Machine-learning estimates, not calculations

We ran ML-predicted HSE06 on a nearest-neighbor pair of a Zr_Al substitution and Li on the Al site in corundum (Al2O3) and found that its binding energy for Li_Al(+1) + Zr_Al(+1) → Li_Al–Zr_Al(+2) is 0.08 eV.

We ran ML-predicted HSE06 on the Pt_Si-Ni_i pair in diamond cubic Si in Fd-3m and found that its binding energy for E_F pinned at mid-gap is 0.53 eV.

When an extra, interstitial potassium atom beside a copper atom at an interstitial site in monoclinic HfO2 is calculated with estimated HSE06, the binding energy for Cu_i(+2) + K_i(+1) → Cu_i–K_i(+3) is -0.29 eV.